Predictions of a model fitted to DFT for real and hypothetical materials (not calculations).

With ML-r²SCAN+rVV10, we obtain for triclinic Al2ZnIn2As4S (P-1) (remark: without LO-TO splitting) a highest-frequency Γ mode without LO–TO splitting of 419 cm^-1.

Calculations on tetragonal CoNiGe4 (P4/mmm) with ML-r2SCAN yield a ħω_p of 5.39 eV.

Calculations on a (100)-oriented surface of monoclinic LaCu3O6 (P2_1/m) with an ML model of the study of adsorption in HSE06+D4 (starting from r²SCAN's structures) yield a H adsorption energy (HSE06+D4) of -2.14 eV.

With ML-r2SCAN, we obtain for monoclinic Na3TlAc2O6 (P2_1/c) an effective mass of electrons of 0.48 m0.

With ML-r2SCAN, we obtain for the Au–Ba exchange defect in tetragonal Ba2Au4SnBi3 (P-4m2) (charge: 0) a formation energy of a pair of neighbouring anti-site defects of 2.39 eV.

With ML-r²SCAN, quasi-harmonic to first order, we obtain for tetragonal LaPdNiGe2 (P4/nmm) a mean linear thermal expansion coefficient at 300 K from r2SCAN of 12.5 ×10⁻⁶ K⁻¹.

With ML-r²SCANh, we obtain for monoclinic RbNiSiO3(OH) (P2_1) an electronic part of the relative permittivity (εel) of 2.64.

With ML-r2SCAN, we obtain for trigonal TlBa2RhNb2O9 (P-3m1) a static relative permittivity of 64.7.

Calculations on Pm-3m FeNi3(111) on P-6m2 WC(10-11) with ML-r²SCAN+rVV10 (remark: this method failed a lab check) yield an interfacial work of separation of 4.52 J/m².

Calculations on Te0.45As0.31Se0.24 glass with ML-r²SCAN+rVV10 (remark: a learned potential made the glass) yield a gravimetric density of 5.13 g cm⁻³.

Calculations on vacancy-mediated Zn self-diffusion in cubic Zn4O3S (P-43m) (ion charge: 2, path: the easiest) with ML-r²SCAN on a learned potential's paths yield an E_mig of 0.89 eV.

Calculations on cubic Li2S(110) on an orthorhombic BaMgF4(010) substrate, coincidence cell 2 with ML-r²SCAN+rVV10 with HSE06 band edges yield an Ev(film) - Ev(substrate) of 4.91 eV.